These calculated values have been blurred a little, so none is exact.

For K hopping between interstitial positions in wurtzite BeO (P63mc, charge state +1), the barrier to migration along the (0 0 1) plane expected from approximate HSE06 is 1.5 eV.
Note on Zn in place of Ge or Si at the interface of Ge on Si(001) (1.69×10¹⁴ per cm²): interface segregation energy E_seg with respect to bulk Si with approximate HSE06 is -0.9 eV.
Going by approximate HSE06, the Eb (neutral pair from neutral constituents, > 0 is attractive) for the H–Ga complex (H_i–Ga_Si) in Si should be 2.38 eV.
[approximate r²SCAN+rVV10] The work of separation (WoS) for HfGeO4(112) covered by Ir(111) (remark: this method failed a lab check: a work of adhesion's change between two substrates) is 1.52 J/m².
Note that the approximate r²SCAN (Ansatz, unrelaxed, k points: 2, spin orbit: False) energy of segregation from the bulk for In substituting for Si in plane 2 (site 1, 4 Si neighbors) at the a-Ti0.33Si0.67/Si interface, sample 2 is about 0.13 eV.
Approximate r²SCAN+rVV10 | P-31m SrSb2O6(10-12) on Cmc21 SrBi2Ta2O9(100) | work of interfacial separation | 1.26 J/m²
Based on approximate HSE06+SOC, the valence band offset ΔEv (positive if lower in In0.3125Al0.6875As) for In0.875Al0.125P/In0.3125Al0.6875As grown on In0.375Ga0.625As(001) is estimated at about -0.2 eV.
The approximate HSE06 number for the Eb (Li_Ga^{-1} + O_N^{+1} ⇌ (Li_Ga–O_N)^{0}, > 0 is attractive) of the O–Li complex (O_N–Li_Ga) in GaN is about 1.4 eV.
For the F–Be complex (F_i–Be_Si) in 4H-SiC (remark: Be_Si–F_i can rearrange into a lower defect), the approximate r2SCAN Eb (Be_Si^{-2} + F_i^{-1} ⇌ (Be_Si–F_i)^{-3}, > 0 is attractive) is about -0.86 eV.
Method: approximate r²SCAN+rVV10 with HSE06 band edges; property: conduction band offset ΔEc (positive if lower in InSb); structure: the monoclinic MgWO4(010)/cubic InSb(110) heterointerface; value: 2.3 eV.
The approximate r2SCAN data give the ΔE_seg per defect for a Σ9(221) boundary in rhodium with fluorine substituting for the host atom at the large-volume site as -2.02 eV.
Turning to the Sn–Li complex (Sn_Ga–Li_Ga) in GaN, the approximate HSE06 E(0/−1) - E_VBM amounts to 0.7 eV.
The approximate PBE0 prediction for the Eb (N_O^{0} + N_O^{0} ⇌ (N_O–N_O)^{0}, > 0 is attractive) of the N–N complex (N_O–N_O) in sinoite (Si2N2O) is about 0.45 eV.
Approximate r²SCAN+rVV10 with HSE06 band edges valence band offset ΔEv (positive if lower in La2Zr2O7) for R-3m SnSb2Te4(0001) on Fd-3m La2Zr2O7(110): 1.8 eV.
We consider Cd in place of Ga or In at the interface of In0.5Ga0.5As on InP(001) (1.43×10¹⁴ per cm²), for which the approximate r2SCAN energy with respect to the main interfacial site when replacing indium in the first atomic layer of InP is about 0.08 eV.
Checked the approximate HSE06 Eb (Mg_Hf^{0} + N_O^{+5} ⇌ (Mg_Hf–N_O)^{+5}, > 0 is attractive) for Mg on Hf's site next to N on O's site in HfO2 (Pca21) (remark: the host may rearrange around Mg_Hf–N_O(+5); Mg_Hf–N_O(+5) may not be converged; the host may rearrange around Mg_Hf(0); the host may rearrange around N_O(+5); N_O(+5) may not be converged) and got 2.9 eV.
Method: approximate HSE06; property: Eb (neutral pair from neutral constituents, > 0 is attractive); structure: the vacancy–Si complex (V_La–Si_La) in A-type La2O3 (remark: the host may rearrange around Si_La–v_La(0); Si_La–v_La can rearrange into a lower defect; the host may rearrange around v_La(0)); value: about 4.5 eV.
